Surrogate-model predictions for known or invented materials (not first-principles results).

Bi2O(PO4) in P-1, P vacancy; ML-HSE06 hybrid DFT (remark: further charges may be stable); transition level above valence band (+1/0): 0.50 eV